Predictions of a model fitted to DFT for real and hypothetical materials (not calculations)

With ML-r2SCAN, we obtain for Cu3Co2Eu (Cmcm, No. 63) a bulk modulus of 101 GPa.